Calculated results with some random noise added

La on Hf's site next to Ta on Hf's site in HfO2 in Pca21 was studied in approximate HSE06, where its (0/+) donor level above the valence band equals 0.83 eV.